At the ML-r2SCAN level, amorphous Si62Y32Al6 oxide (remark: a learned potential made the glass) shows a static dielectric constant of 8.1.
At the ML-r2SCAN level, amorphous silicon-nitrogen-oxygen-hydrogen (49 at.% Si, 34 at.% N, 8 at.% O and 9 at.% H, ρ = 2.185 g/cm³) (remark: a learned potential made the glass) shows a static dielectric constant of 8.1.
According to ML-r2SCAN, a-Al₃₅.₅Hf₇.₃O₃₆N₂₁.₂ (remark: a learned potential made the glass) has a static dielectric constant of 11.5.
At the ML-r2SCAN level, a-Hf₁₃.₈Y₁₂.₈Zr₈.₉O₆₄.₅ (remark: a learned potential made the glass) shows a static dielectric constant of 20.6.
At the ML-r2SCAN level, a-Ti₂₂.₃Te₁₁O₆₆.₇ (remark: a learned potential made the glass) shows a static dielectric constant of 26.4.
According to ML-r2SCAN, amorphous Sr67Ti19Nb14 oxide (remark: a learned potential made the glass) has a static dielectric constant of 14.9.
According to ML-r2SCAN, a-Ge₃₅.₅O₅₁.₆N₁₂.₉ (remark: a learned potential made the glass) has a static dielectric constant of 7.49.
According to ML-r2SCAN, a-Pb₁₇.₁Ti₁₃.₈B₉.₈O₅₉.₃ (remark: a learned potential made the glass) has a static dielectric constant of 19.9.
At the ML-r2SCAN level, a-Zr₁₃.₄Ti₁₀.₁Hf₅.₆Nb₃.₆O₆₇.₃ (remark: a learned potential made the glass) shows a static dielectric constant of 24.2.
According to ML-r2SCAN, a-Si₂₄.₅Al₄.₅Sn₃.₁La₂.₄O₆₅.₅ (remark: a learned potential made the glass) has a static dielectric constant of 5.92.
At the ML-r2SCAN level, a-Hf₃₃.₉Lu₃.₅Ge₁.₆O₃₀.₅N₃₀.₅ (remark: a learned potential made the glass) shows a static dielectric constant of 23.9.
At the ML-r2SCAN level, a-Zn₃₄.₃Al₁₂.₈B₄.₁O₂₆.₈N₂₁.₉ (remark: a learned potential made the glass) shows a static dielectric constant of 11.7.
According to ML-r2SCAN, a-Si₃₅.₃Sc₃.₁O₃₄.₅N₂₇.₁ (remark: a learned potential made the glass) has a static dielectric constant of 6.75.
According to ML-r2SCAN, amorphous La63Pd13Zr12Hf12 oxide (remark: a learned potential made the glass) has a static dielectric constant of 24.0.
According to ML-r2SCAN, a-Te₁₃.₂La₁₂.₅W₇.₃O₆₇ (remark: a learned potential made the glass) has a static dielectric constant of 16.9.
According to ML-r2SCAN, a-Hf₂₂.₉Ti₈.₄Y₂.₄O₆₆.₃ (remark: a learned potential made the glass) has a static dielectric constant of 21.3.